Estimated by a model fitted to DFT

crystal & functional & remark & result \\
\hline
VIr3 (110)/SnO2 (100) interface & surrogate r2SCAN+rVV10 & this method failed a lab check: work of separation & work of separation per unit area 2.5 J m-2 \\
Pt (111)/hexagonal CuAlO2 (11-20) interface & surrogate r2SCAN+rVV10 & this method failed a lab check: work of separation & work of separation per unit area 1.7 J m-2 \\
Ti2InN (0001)/ZnSnF6 (01-12) interface & surrogate r2SCAN+rVV10 & this method failed a lab check: work of separation & work of separation per unit area 4.2 J m-2 \\
Hf3AlN (001)/CuScO2 (10-10) interface & surrogate r2SCAN+rVV10 & this method failed a lab check: work of separation & work of separation per unit area 2.3 J m-2 \\
Ag2O (100)/BAs (110) interface & surrogate r2SCAN+rVV10 & - & work of separation per unit area 1.4 J m-2 \\
W (110)/Li2CO3 (001) interface & surrogate r2SCAN+rVV10 & this method failed a lab check: a work of adhesion's change between two substrates & interface separation energy 0.5 J m-2 \\
Pb (111)/ZrSi (111) interface & surrogate r2SCAN+rVV10 & this method has passed no lab check, and failed one on pairs that react & interface separation energy 1.4 J m-2 \\
NaRhO2 (10-14)/NaI (100) interface & surrogate r2SCAN+rVV10 & - & work of separation per unit area 0.4 J m-2 \\